# Approximate values from a learned model (not calculations)

PbTi₀.₂₅Zr₀.₇₅O₃/Bi₀.₅La₀.₅LuO₃ heterojunction, coherently strained to (001)-oriented PbSnO₃ / an ML model of a dielectric-dependent hybrid + spin-orbit coupling (remark: this method failed a lab check) / conduction-band edge of La₀.₅Bi₀.₅LuO₃ above that of PbZr₀.₇₅Ti₀.₂₅O₃ 0.76 eV
interface between HfSn and ZnS(110) / ML-r2SCAN with HSE06 band edges (remark: this method failed a lab check) / barrier height ΦBn 1.12 eV
Mn₂GeO₄ (space group I4̄2d), (110) facet / ML-r2SCAN / surface energy σ 0.99 J m⁻²
ZrAs₂O₇ (space group Pa3̄) / ML-r2SCAN / K0 99 GPa
Sc₄Cr₂O₉ (scandium chromium oxide) (space group P3̄c1), Si dopant on a Cr site (Si_Cr) / ML-HSE06 (remark: further charges may be stable) / trap level Et − Ev (−1/0) 4.44 eV
NaLi₂BO₃ (space group Pmmn), temperature: 300 / ML-r2SCAN / κL (avg., isotopically pure, 300 K, r2SCAN-BTE) 3.7 W/(m K)
P6₃/mcm Hf₅Si₃(101̄0)/I4̄2d CuBSe₂(101) / ML-r2SCAN+rVV10 (remark: this method failed a lab check) / ideal work of separation 2.77 J m⁻²
W₃Cu–amorphous ZrO₂ interface, interfacial oxygen 4.5 nm⁻² / ML-r2SCAN (remark: a learned potential made the glass) / unrelaxed work of separation 3.19 J m⁻²
Lu₄AlCu₃O₁₂ (lutetium aluminum copper oxide) (space group C2/m) / ML-r2SCAN+U / formation energy -2.58 eV atom⁻¹
Tb₂Tl₆Cu₂Pt₃S₁₀ (space group P1̄), (111̄) facet, from the bulk band edges / ML-HSE06 (remark: 4f levels left out) / ionization energy 5.02 eV
interface between NbRh and CdTe(110) / ML-r2SCAN / interfacial energy 0.83 J m⁻²
β-AlGaO₃/β-AlGa₀.₅In₀.₅O₃ heterojunction, coherently strained to (010)-oriented β-AlIn₀.₂₅Ga₀.₇₅O₃ / an ML model of a dielectric-dependent hybrid + spin-orbit coupling (remark: this method failed a lab check) / conduction-band edge of β-AlIn₀.₅Ga₀.₅O₃ above that of β-AlGaO₃ -1.11 eV